Estimated by a model fitted to DFT

crystal & space group & case & method & remark & result \\
\hline
BN & F-43m & O on N's site next to W on B's site & ML-predicted HSE & - & binding energy E$_{b}$ (positive means attraction) for (O$_\text{N}$–W$_\text{B}$) (q = -2) formed from O$_\text{N}$ (q = -1) + W$_\text{B}$ (q = -1) 3.11 eV \\
zincblende cadmium telluride & - & V$_\text{Cd}$-mediated Ge$_\text{Cd}$ diffusion, -2 charge state & ML-predicted HSE & - & migration barrier 1.61 eV \\
monoclinic hafnium oxide & P2$_{1}$/c, #14 & Hf-site In complexed with the Hf vacancy & surrogate HSE & shallow levels aren't counted & (3−/5−) defect level above the top of the valence band 2.44 eV \\
β-Si3N4 & P63/m & C on Si's site next to Na on Si's site & estimated HSE & - & binding energy E$_{b}$ (positive means attraction) for (C$_\text{Si}$–Na$_\text{Si}$) (q = -5) formed from C$_\text{Si}$ (q = -2) + Na$_\text{Si}$ (q = -3) -1.04 eV \\
tetragonal rutile tin dioxide & - & Sn-site Si complexed with a N interstitial defect & ML-predicted HSE & - & binding energy E$_{b}$ (positive means attraction) for neutral defects 0.82 eV \\
wurtzite GaN & P63mc & interstitial H next to interstitial Na & ML-HSE & - & binding energy E$_{b}$ (positive means attraction) for (H$_\text{i}$–Na$_\text{i}$) (q = 0) formed from H$_\text{i}$ (q = -1) + Na$_\text{i}$ (q = +1) 0.92 eV \\
β-gallium oxide & C2/m, #12 & Ga-site Be complexed with Ga-site Mo & ML-estimated HSE & - & binding energy E$_{b}$ (positive means attraction) for (Be$_\text{Ga}$–Mo$_\text{Ga}$) (q = 0) formed from Be$_\text{Ga}$ (q = -1) + Mo$_\text{Ga}$ (q = +1) 0.55 eV \\
2H-aluminum nitride & - & N-site As complexed with the N vacancy & ML-HSE & shallow levels aren't counted & donor ionization energy (+/0) 1.69 eV \\
4H-SiC & P63mc & Ge on Si's site next to Te on Si's site & surrogate HSE & shallow levels aren't counted & (+/0) defect level above the top of the valence band 2.33 eV \\
monoclinic ZrO2 & P21/c & In on Zr's site next to interstitial H & ML-HSE & - & binding energy E$_{b}$ (positive means attraction) for Fermi level in the middle of the gap 0.46 eV \\
cubic indium oxide & - & Cr interstitial defect complexed with a Fe interstitial defect & ML-HSE & - & binding energy E$_{b}$ (positive means attraction) for (Cr$_\text{i}$–Fe$_\text{i}$) (q = +4) formed from Cr$_\text{i}$ (q = +2) + Fe$_\text{i}$ (q = +2) -0.95 eV \\
θ-alumina & - & P interstitial migration, +3 charge state & surrogate HSE & - & migration barrier 1.92 eV \\
rhombohedral LaAlO3 & R-3c & Ge on Al's site next to Zn on La's site & surrogate HSE & - & binding energy E$_{b}$ (positive means attraction) for (Ge$_\text{Al}$–Zn$_\text{La}$) (q = +1) formed from Ge$_\text{Al}$ (q = +1) + Zn$_\text{La}$ (q = 0) 0.13 eV \\
anatase titanium dioxide & - & O-site F complexed with O-site Te & ML-predicted HSE & - & binding energy E$_{b}$ (positive means attraction) for neutral defects 0.19 eV \\
ordered Hf$_{0.5}$Zr$_{0.5}$O$_{2}$ & Pc, #7 & Zr-site Y complexed with the Hf vacancy, an ordered alloy & estimated HSE & - & binding energy E$_{b}$ (positive means attraction) for Fermi level at the conduction band minimum -0.4 eV \\
bixbyite yttrium oxide & - & Na interstitial migration, +1 charge state & ML-estimated r²SCAN & - & migration barrier 1.43 eV \\
B3 aluminum arsenide & - & Al-site W complexed with a Cr interstitial defect & surrogate HSE & shallow levels aren't counted & acceptor ionization energy (0/−) 1.87 eV \\
2H-tungsten diselenide & - & W-site Ta complexed with a Cr interstitial defect & estimated HSE & shallow levels aren't counted & (+/0) defect level above the top of the valence band 1.25 eV \\
diamond cubic silicon & Fd-3m, #227 & Co interstitial defect complexed with a Co interstitial defect & surrogate HSE & - & binding energy E$_{b}$ (positive means attraction) for neutral defects 0.52 eV \\
GeO2 & P42/mnm & Fe migration by the vacancy mechanism, rutile, on Ge's site, paired with a vacancy of Ge, charge 0 & ML-estimated HSE & - & migration barrier 3.26 eV \\
2H-molybdenum disulfide & - & Mo-site Al complexed with the Mo vacancy & ML-HSE & - & binding energy E$_{b}$ (positive means attraction) for (Al$_\text{Mo}$–V$_\text{Mo}$) (q = -3) formed from Al$_\text{Mo}$ (q = -2) + V$_\text{Mo}$ (q = -1) 0.59 eV \\
tetragonal tin monoxide & - & C interstitial migration, +2 charge state & estimated HSE & - & migration barrier 1.09 eV \\
zinc-blende GaAs & F-43m & N on As's site next to interstitial Cl & estimated HSE & - & binding energy E$_{b}$ (positive means attraction) for Fermi level in the middle of the gap 0.79 eV \\
c-boron arsenide & - & B-site Zr complexed with B-site Zr & surrogate HSE & - & binding energy E$_{b}$ (positive means attraction) for (Zr$_\text{B}$–Zr$_\text{B}$) (q = 0) formed from Zr$_\text{B}$ (q = +1) + Zr$_\text{B}$ (q = +1) + 2 e⁻ -0.1 eV \\
cubic diamond (carbon) & - & vacancy complexed with a vanadium interstitial defect & surrogate HSE & - & binding energy E$_{b}$ (positive means attraction) for Fermi level at the valence band maximum 4.66 eV \\
wurtzite zinc oxide & - & Zn-site Mg complexed with Zn-site Re & ML-predicted HSE & - & binding energy E$_{b}$ (positive means attraction) for (Mg$_\text{Zn}$–Re$_\text{Zn}$) (q = +2) formed from Mg$_\text{Zn}$ (q = 0) + Re$_\text{Zn}$ (q = +2) 0.02 eV \\
zircon (ZrSiO$_{4}$) & - & Si-site Ba complexed with Zr-site Lu & ML-estimated HSE & shallow levels aren't counted & (−/2−) defect level below the bottom of the conduction band 3.92 eV \\
zincblende zinc sulfide & - & V$_\text{Zn}$-mediated Nb$_\text{Zn}$ diffusion, -1 charge state & surrogate r²SCAN & - & migration barrier 1.7 eV \\
zincblende gallium antimonide & F-43m, #216 & Ga-site In complexed with Sb-site O & ML-predicted HSE & - & binding energy E$_{b}$ (positive means attraction) for (In$_\text{Ga}$–O$_\text{Sb}$) (q = 0) formed from In$_\text{Ga}$ (q = 0) + O$_\text{Sb}$ (q = 0) 0.46 eV \\
alpha-quartz silica & P3$_{2}$21, #154 & O-site As complexed with Si-site Hf & surrogate HSE & shallow levels aren't counted & (3+/2+) defect level below the bottom of the conduction band 6.78 eV \\